Estimates, from a fitted model

For each compound: ML-estimated band gap energy [eV]; ML-estimated Debye temperature [K]; ML-estimated static dielectric constant; ML-estimated Hill shear modulus [GPa]
cubic Zn6PS5O (F-43m, no. 216) 2.65 330 10 33
In4Pb0.8Sn0.2Te3 0.38 150 45 18
B0.9N0.1 2.14 1300 10 190
Ba2Pt(OH)8 2.99 290 9 19
K0.85Cs0.15SbSe2 1.54 150 19 10
K3As2H7C4O12 4.09 290 5.5 11
Al0.95Sb0.05O 3.54 650 10 76
KSi2F7 8.83 260 5.9 11
VLiS0.3O2.7 2.12 440 10 29
AlInS2Se2Zn 2.92 260 9 23
Ba0.96Sr0.04BrI 5.47 160 9 12
Ca2Pb(PO4)2 4.65 420 20 42
Ta3Br8 0.72 150 7.1 13
orthorhombic Ba2SmInS5 (Cmc2_1, no. 36) 2.85 250 16 26
Ge0.97Sn0.03Se 1.13 220 24 18
Sc0.75Bi1.25Se3 0.58 200 54 21
MgGa10O16 5.11 560 11 78
GaAs0.99N0.01 1.31 340 13 47
Cs2CuBr1.58Cl2.42 1.96 130 5.8 5.8
F-43m Cd2Ga3Ag3S8 2.41 230 9 20
Cs2MnBr6 2.16 120 7.1 6.0
CsYCdO3 3.75 290 16 35
PBr 2.45 140 6.4 6.2
Kr0.96Ho0.04 10.22 78 2.3 2.0
GaAgHg2Se4 0.61 170 18 17
K4P4Si19 1.37 460 13 40
Ba2ZnO2F2 3.98 310 16 35
SnTe5 0.38 140 62 12
C2/m Ga1.99Hf0.01O3 4.83 560 11 80
CsFe1.9K0.1As2 0.47 230 14 23
SnZr0.7Ti0.3Se3 0.83 200 44 19
SmTa2AsO8 3.94 390 27 63